Estimates for ideal, clean interfaces

ScAl$_3$ (111)/TlBr (110)
functional: surrogate r2SCAN+rVV10
remark: this method failed a lab check: work of separation
ideal work of separation (W$_{sep}$): 0.65 J/m2

Pt$_2$Si$_3$ (0001)/TaS$_2$ (0001)
functional: surrogate r2SCAN+rVV10
ideal work of separation (W$_{sep}$): 1.26 J/m2

BaBr$_2$ (100)/SnO$_2$ (100)
functional: surrogate r2SCAN+rVV10
ideal work of separation (W$_{sep}$): 0.74 J/m2

trigonal La$_2$O$_3$ (0001)/Ge (110)
functional: surrogate r2SCAN+rVV10
ideal work of separation (W$_{sep}$): 1.08 J/m2

NbIr$_3$ (111)/TbHg (111)
functional: surrogate r2SCAN+rVV10
ideal work of separation (W$_{sep}$): 3.78 J/m2

Sn (100)/Mg$_3$Sb$_2$ (10-11)
functional: surrogate r2SCAN+rVV10
remark: this method failed a lab check: work of separation
ideal work of separation (W$_{sep}$): 0.63 J/m2

SrMg (110)/Nb$_2$Se (001)
functional: surrogate r2SCAN+rVV10
ideal work of separation (W$_{sep}$): 1.29 J/m2

YB$_4$ (001)/Hf$_2$N$_2$S (01-11)
functional: surrogate r2SCAN+rVV10
remark: this method failed a lab check: work of separation
ideal work of separation (W$_{sep}$): 1.7 J/m2

Pa-3 MgSe2(100) on I213 Hg3S2Cl2(100)
functional: surrogate r2SCAN+rVV10
ideal work of separation (W$_{sep}$): 0.97 J/m2

TiN (001)/B-terminated aluminium diboride-structured AlB$_2$ (0001) interface
functional: surrogate r2SCAN+rVV10
remark: this method has passed no lab check, and failed one on pairs that react
separation work: 2.28 J/m2

P-3m1 MgCl2(0001) on P63/mmc MnTe(0001)
functional: surrogate r2SCAN+rVV10
ideal work of separation (W$_{sep}$): 0.11 J/m2

Fe$_2$B (101)/AgAlS$_2$ (101)
functional: surrogate r2SCAN+rVV10
remark: this method failed a lab check: work of separation
ideal work of separation (W$_{sep}$): 1.48 J/m2

CrO$_2$ (110)/KAuO$_2$ (010)
functional: surrogate r2SCAN+rVV10
remark: this method failed a lab check: work of separation
ideal work of separation (W$_{sep}$): 0.69 J/m2

NaBr (110)/BaI$_2$ (101)
functional: surrogate r2SCAN+rVV10
ideal work of separation (W$_{sep}$): 0.32 J/m2

Fm-3m TiN(100) on Cmce LaOS(201)
functional: surrogate r2SCAN+rVV10
remark: this method failed a lab check: work of separation
ideal work of separation (W$_{sep}$): 1.03 J/m2

NiAs (10-10)/Mo$_3$B$_2$ (201)
functional: surrogate r2SCAN+rVV10
ideal work of separation (W$_{sep}$): 2.59 J/m2